A fitted model's guesses for materials that may not exist (not simulated directly).

Calculations on orthorhombic LaZrNi₁₀(110) surface (Pmmm) with ML-RPBE yield a ΔE_OH* (RPBE) of -1.41 eV.
With an ML model of the study of adsorption in HSE06 (starting from r²SCAN+rVV10's structures), we obtain for tetragonal Ba₄Nd₂Cu₂O₉(100) surface (P4̄n2) an energy of adsorption of CO from the Heyd–Scuseria–Ernzerhof (HSE06) functional of -1.08 eV.